Estimates, from a fitted model

We note that YAuGa3 (space group I4/mmm) has an ML-estimated unit-cell parameter c of 13.3 Å.